# Output of a DFT surrogate for materials that may not exist

We ran an ML model of a dielectric-dependent hybrid+SOC on the SrZrxHf1−xO3 (x = 0.75)/KTaO3 interface, coherently strained to (001)-oriented SrTiO3 (remark: this method failed a lab check) and found that its valence band offset of the first layer with respect to the second layer is -0.1 eV.

When the Ba0.5Sr0.5Hf0.25Ti0.75O3/NaNbO3 interface, coherently strained to (001)-oriented Ba0.5Sr0.5TiO3 is calculated with an ML model of a dielectric-dependent hybrid+SOC (remark: this method failed a lab check), the valence band offset of the first layer with respect to the second layer is 0.1 eV.

We ran an ML model of a dielectric-dependent hybrid+SOC on the CaSnO3/LaAlxLu1−xO3 (x = 0.5) interface, coherently strained to (001)-oriented SrZrO3 (remark: this method failed a lab check) and found that its valence band offset of the first layer with respect to the second layer is -0.9 eV.

When the SrGeO3/NaSbO3 interface, coherently strained to (001)-oriented NaSbO3 is calculated with an ML model of a dielectric-dependent hybrid+SOC (remark: this method failed a lab check), the valence band offset of the first layer with respect to the second layer is 1.1 eV.

When BiAl0.75Sc0.25O3/LaAlO3 on SrTiO3(001) is calculated with an ML model of a dielectric-dependent hybrid+SOC (remark: this method failed a lab check), the valence band offset of the first layer with respect to the second layer is 0.8 eV.

When the SrSnxTi1−xO3 (x = 0.25)/KNbO3 interface, coherently strained to (001)-oriented KTaO3 is calculated with an ML model of a dielectric-dependent hybrid+SOC (remark: this method failed a lab check), the valence band offset of the first layer with respect to the second layer is -0.1 eV.

When the KTaxSb1−xO3 (x = 0.25)/NaSbO3 interface, coherently strained to (001)-oriented LaAlO3 is calculated with an ML model of a dielectric-dependent hybrid+SOC (remark: this method failed a lab check), the valence band offset of the first layer with respect to the second layer is 0.4 eV.

When the NaxAg1−xNbO3 (x = 0.5)/BiGaO3 interface, coherently strained to (001)-oriented NdGaO3 is calculated with an ML model of a dielectric-dependent hybrid+SOC (remark: this method failed a lab check), the valence band offset of the first layer with respect to the second layer is -0.1 eV.

We ran an ML model of a dielectric-dependent hybrid+SOC on the β-(InxGa1−x)2O3 (x = 0.125)/β-Al1.25In0.5Ga0.25O3 interface, coherently strained to (001)-oriented β-Al0.5Ga1.5O3 (remark: this method failed a lab check) and found that its valence band offset of the first layer with respect to the second layer is 0.1 eV.

When the β-Al0.25In0.5Ga1.25O3/β-(AlxGa1−x)2O3 (x = 0.375) interface, coherently strained to (001)-oriented β-Ga2O3 is calculated with an ML model of a dielectric-dependent hybrid+SOC (remark: this method failed a lab check), the valence band offset of the first layer with respect to the second layer is 0.2 eV.

When the β-Al0.75In0.5Ga0.75O3/β-Al0.25In0.25Ga1.5O3 interface, coherently strained to (010)-oriented β-Al1.25In0.5Ga0.25O3 is calculated with an ML model of a dielectric-dependent hybrid+SOC (remark: this method failed a lab check), the valence band offset of the first layer with respect to the second layer is 0.0 eV.

We ran an ML model of a dielectric-dependent hybrid+SOC on the NaNbO3/BaHfxTi1−xO3 (x = 0.25) interface, coherently strained to (001)-oriented NdGaO3 (remark: this method failed a lab check) and found that its valence band offset of the first layer with respect to the second layer is -0.2 eV.